According to ML-r2SCAN+U+rVV10 and HSE06, triclinic K₅RbNpUBr₁₂ [No. 2] has a static dielectric constant of 6.00.
At the ML-r²SCAN level, a neutral Ga-site vacancy (V_Ga) in triclinic Zr₄AlGaAu₂ [No. 1] (Ga-rich) shows a formation energy of 2.87 eV.
According to ML-r2SCAN+rVV10, monoclinic AgTeS₂O₈ [No. 12] has a formation energy of -1.08 eV/atom.
According to ML-r²SCAN, triclinic BaZnPd₃O₈ [No. 2] (at 300 K) has an isotopically pure lattice thermal conductivity of 9.1 W/(m K).
At the ML-HSE level, the (211) surface of MoO3 [P212121] (from the bulk band edges) shows an ionization energy of 9.35 eV.
According to ML-r2SCAN with HSE06 band edges, Ge at the Ga position (Ge_Ga) in monoclinic Ca₆Y₂Ga₄O₁₅ [No. 5] (remark: further charges may be stable) has a transition level above valence band (+1/0) of 4.54 eV.
At the ML-r²SCAN level, tetragonal Mn₄O₂SeS [No. 121] shows a shear modulus of 17.8 GPa.
According to ML-HSE06 + spin-orbit coupling, a CdS₀.₃₇₅Se₀.₅₆₂₅Te₀.₀₆₂₅/HgCdSe (18.75% Hg) heterostructure, strained to InP (001) (remark: this method failed a lab check) has an electron barrier from the first layer into the second of -0.29 eV.
At the ML model of a dielectric-dependent hybrid + spin-orbit coupling level, a KTa₀.₂₅Nb₀.₇₅O₃/AgNbO₃ heterostructure, strained to PbSnO₃ (001) (remark: this method failed a lab check) shows an electron barrier from the first layer into the second of -0.09 eV.
At the ML-r2SCAN+rVV10 level, trigonal CuZr₅N₆ [No. 164] shows a formation energy of -1.65 eV/atom.
At the ML-r²SCAN level, trigonal La₂Cu₃Zn [No. 164] shows a shear modulus of 15.2 GPa.
According to ML-r²SCAN, amorphous SiO2/HfO2 with an oxide layer of Al, at 3.6×10¹⁴ cations/cm² (remark: a learned potential made the glass; this method failed a lab check; the HfO2 is largely crystalline) has a threshold shift of 0.200 V.
At the ML-r2SCAN with HSE06 band edges level, the CoGa–c-BN (110) interface (remark: this method failed a lab check) shows an electron barrier of 2.90 eV.
At the ML-r²SCAN level, tetragonal Ni₅InSe [No. 123] shows a phonon-limited resistivity at 300 K of 29.6 μΩ cm.
At the ML-r2SCAN on a learned potential's paths level, migration of the O interstitial in orthorhombic CaPbO₂ [No. 59] (ion charge: -2, path: the easiest) shows a migration barrier of 0.70 eV.
At the ML-r2SCAN with HSE06 band edges level, the AuGa–6H-SiC (0001̄) interface (remark: this method failed a lab check) shows an electron barrier of 2.07 eV.